Machine-learning estimates, not calculations

Q: What does surrogate HSE06 give for $\mathrm{Li_{i}}$–$\mathrm{Cu_{i}}$ in monoclinic hafnia (P2$_1$/c)?
A: The complex binding energy (isolated defects minus complex) for $\mathrm{Cu_{i}}^{-}$ + $\mathrm{Li_{i}}^{+}$ -> ($\mathrm{Cu_{i}}$–$\mathrm{Li_{i}}$)$^{0}$ is 0.67 eV.